# Estimates from a network trained on simulations for possibly hypothetical materials (not simulated directly)

[ML-r2SCAN with HSE06 band edges] GaN(0001) with a Nb3Ga overlayer (remark: this method failed a lab check): hole barrier height = 2.52 eV
[ML-r2SCAN with HSE06 band edges] AlGaN2(000-1) with a CrP2 overlayer (remark: this method failed a lab check): hole barrier height = 2.78 eV
[ML-r2SCAN with HSE06 band edges] c-BN(110) with a PdPb2 overlayer (remark: this method failed a lab check): hole barrier height = 3.76 eV
[ML-r2SCAN with HSE06 band edges] 6H-SiC(000-1) with an IrSn overlayer (remark: this method failed a lab check): hole barrier height = 1.80 eV
[ML-r2SCAN with HSE06 band edges] Si(110) with a Pt3Pb overlayer (remark: this method failed a lab check): hole barrier height = 0.47 eV
[ML-r2SCAN with HSE06 band edges] CdSe(0001) with a ZrN overlayer (remark: this method failed a lab check): hole barrier height = 1.74 eV
[ML-r2SCAN with HSE06 band edges] AlGaN2(0001) with a Ni3Sn4 overlayer (remark: this method failed a lab check): hole barrier height = 2.48 eV
[ML-r2SCAN with HSE06 band edges] c-BN(110) with a Hf5Sn3 overlayer (remark: this method failed a lab check): hole barrier height = 2.86 eV
[ML-r2SCAN with HSE06 band edges] Si(111) with a PtPb4 overlayer, with Ag segregated at the interface (remark: this method failed a lab check): hole barrier height = 0.45 eV
[ML-r2SCAN with HSE06 band edges] AlGaN2(10-10) with a Pt2Te3 overlayer (remark: this method failed a lab check): hole barrier height = 1.98 eV
[ML-r2SCAN with HSE06 band edges] GaN(0001) with a TaPd3 overlayer (remark: this method failed a lab check): hole barrier height = 2.27 eV
[ML-r2SCAN with HSE06 band edges] Si(110) with a Ni overlayer (remark: this method failed a lab check): hole barrier height = 0.55 eV
[ML-r2SCAN with HSE06 band edges] N-terminated diamond(110) with a TiNi2Ga overlayer (remark: this method failed a lab check): hole barrier height = 2.85 eV
[ML-r2SCAN with HSE06 band edges] ScRh on BAs(001) (remark: this method failed a lab check): hole barrier height = 0.66 eV
[ML-r2SCAN with HSE06 band edges] 6H-SiC(0001) with a Ru2B3 overlayer (remark: this method failed a lab check): hole barrier height = 1.82 eV
[ML-r2SCAN with HSE06 band edges] ZnO(000-1) with a PdTe2 overlayer (remark: this method failed a lab check): hole barrier height = 1.24 eV
[ML-r2SCAN with HSE06 band edges] Si(111) with a Ti3AlC2 overlayer (remark: this method failed a lab check): hole barrier height = 0.78 eV
[ML-r2SCAN with HSE06 band edges] AlSb(001) with a PtSn4 overlayer (remark: this method failed a lab check): hole barrier height = 0.59 eV
[ML-r2SCAN with HSE06 band edges] InAlAs2(001) with a ScNi overlayer (remark: this method failed a lab check): hole barrier height = 1.12 eV
[ML-r2SCAN with HSE06 band edges] AlGaN2(0001) with a VPt3 overlayer (remark: this method failed a lab check): hole barrier height = 2.01 eV
[ML-r2SCAN with HSE06 band edges] c-BN(001) with a Ta3B4 overlayer (remark: this method failed a lab check): hole barrier height = 2.86 eV
[ML-r2SCAN with HSE06 band edges] InAlP2(001) with a VIr3 overlayer (remark: this method failed a lab check): hole barrier height = 1.12 eV
[ML-r2SCAN with HSE06 band edges] Ga2AsP(001) with a Ni3Sn4 overlayer (remark: this method failed a lab check): hole barrier height = 0.65 eV
[ML-r2SCAN with HSE06 band edges] Ti3Pt5 on Si(001) (remark: this method failed a lab check): hole barrier height = 0.55 eV
[ML-r2SCAN with HSE06 band edges] InGaAs2(110) with a NbAu2 overlayer (remark: this method failed a lab check): hole barrier height = 0.55 eV
[ML-r2SCAN with HSE06 band edges] Si(001) with a NbRh overlayer (remark: this method failed a lab check): hole barrier height = 0.60 eV
[ML-r2SCAN with HSE06 band edges] diamond(110) with a RuB2 overlayer (remark: this method failed a lab check): hole barrier height = 0.84 eV
[ML-r2SCAN with HSE06 band edges] 3C-SiC(001) with a CuGa2 overlayer (remark: this method failed a lab check): hole barrier height = 1.70 eV
[ML-r2SCAN with HSE06 band edges] AlGaN2(000-1) with a Sc3Si5 overlayer (remark: this method failed a lab check): hole barrier height = 2.96 eV
[ML-r2SCAN with HSE06 band edges] AlGaN2(10-10) with a HfGe2 overlayer (remark: this method failed a lab check): hole barrier height = 2.60 eV
[ML-r2SCAN with HSE06 band edges] c-BN(110) with a CrSi overlayer (remark: this method failed a lab check): hole barrier height = 2.77 eV
[ML-r2SCAN with HSE06 band edges] Ge(110) with a Zr2Ni overlayer (remark: this method failed a lab check): hole barrier height = 0.10 eV